Surrogate-model predictions

Formula; Method; Remark; Work of separation [J/m²]
interface between Ba(110) and PbWO4(001) (scheelite structure); ML-predicted r2SCAN+rVV10; this method failed a lab check: a work of adhesion's change between two substrates; 1.26
Bi2Ir2O7(110) [Fd-3m]/HfO2(110) [Fm-3m] interface; ML-predicted r2SCAN+rVV10; this method failed a lab check: work of separation; 3.38
CoSn2(110) [I4/mcm]/SrSn(010) [Cmcm] interface; ML-predicted r2SCAN+rVV10; -; 1.32
interface between Zn(0001) and Mo-terminated SrMoO3(001) (cubic perovskite structure); ML-predicted r2SCAN+rVV10; this method has passed no lab check, and failed one on pairs that react; 1.25
SrMg(100) [Pm-3m]/MoB2(10-11) [R-3m] interface; ML-predicted r2SCAN+rVV10; -; 3.25
SrSi6N8(010) [Imm2]/4H SiC(10-10) interface; ML-predicted r2SCAN+rVV10; -; 2.56
TiCoSb(110) [F-43m]/SrBiO3(010) [P21/c] interface; ML-predicted r2SCAN+rVV10; -; 3.18
interface between V(110) and LiCl(001) (rock salt structure); ML-predicted r2SCAN+rVV10; this method failed a lab check: a work of adhesion's change between two substrates; 0.46
Ti2N(210) [P42/mnm]/Ru(10-10) [P63/mmc] interface; ML-predicted r2SCAN+rVV10; -; 4.96
BaF2(110) [Fm-3m]/LiCl(100) [Fm-3m] interface; ML-predicted r2SCAN+rVV10; -; 0.52
AuSn(0001) [P63/mmc]/GeTe(11-20) [R3m] interface; ML-predicted r2SCAN+rVV10; this method failed a lab check: work of separation; 1.08
Sr3SiO(100) [Pnma]/Sc2O3(110) [Ia-3] interface; ML-predicted r2SCAN+rVV10; -; 1.09
Ag(100) [Fm-3m]/SrHg(110) [Pm-3m] interface; ML-predicted r2SCAN+rVV10; -; 1.67
Ta(110) [Im-3m]/KSmS2(10-14) [R-3m] interface; ML-predicted r2SCAN+rVV10; this method failed a lab check: work of separation; 1.6
interface between Ce(111) and BeO(10−10) (wurtzite structure); ML-predicted r2SCAN+rVV10; this method failed a lab check: a work of adhesion's change between two substrates; 1.01
Au(111) [Fm-3m]/FeAs2(001) [Pnnm] interface; ML-predicted r2SCAN+rVV10; this method failed a lab check: work of separation; 2.09
CaZnF4(001) [I41/a]/K3OI(100) [Pm-3m] interface; ML-predicted r2SCAN+rVV10; -; 1.65
Ni3Se2(11-20) [R32]/NiS(11-20) [R3m] interface; ML-predicted r2SCAN+rVV10; -; 2.09
P4/mmm PdHg(110) on P42/mnm FeGa3(111); ML-predicted r2SCAN+rVV10; this method failed a lab check: work of separation; 2.23
P-6m2 ZrTe(10-10) on P-31m BaSb2O6(10-12); ML-predicted r2SCAN+rVV10; this method failed a lab check: work of separation; 0.68
interface between Hf(0001) and PtSi(011) (MnP structure); ML-predicted r2SCAN+rVV10; this method has passed no lab check, and failed one on pairs that react; 3.8
HfTe3(001) [P21/m]/Rh2P(100) [Fm-3m] interface; ML-predicted r2SCAN+rVV10; -; 2.28
Fm-3m ZrC(100) on Pm-3n V3Sb(110); ML-predicted r2SCAN+rVV10; -; 3.79
Pm-3m TiRu(111) on P-6m2 MoC(11-20); ML-predicted r2SCAN+rVV10; -; 4.4